Machine-learning estimates, not calculations

monoclinic ZrO2 in P21/c, Sc on Zr's site next to interstitial Ni | ML-predicted HSE (remark: shallow levels aren't counted) | acceptor level (0/-) below Ec: 1.76 eV
monoclinic hafnia, C–Mo defect pair (CO–MoHf) | ML-predicted HSE | pair binding energy for C(O)²⁻ + Mo(Hf)⁰ → (C(O)-Mo(Hf))²⁻ (positive means attraction): 0.67 eV